Learned estimates of DFT results for possibly hypothetical materials (not first-principles results).

With ML-HSE06, we obtain for Sr3PuZr2O9 [P-1] an estimated VBM–CBM gap of 3.40 eV.